Surrogate-model predictions

Task: estimate the estimated HSE result for an I–Ti defect pair (I_{O}–Ti_{Hf}) in HfO2 (space group Pca2_1, #29).
Answer: complex binding energy for I_{O}[+3] + Ti_{Hf}[0] → (I_{O}–Ti_{Hf})[+3] (positive means attraction) 1.1 eV

Q: What does ML-predicted HSE give for a Be–Li defect pair (Be_{Si}–Li_{i}) in 4H-SiC?
A: The complex binding energy for Be_{Si}[-2] + Li_{i}[+1] → (Be_{Si}–Li_{i})[-1] (positive means attraction) is 2.1 eV.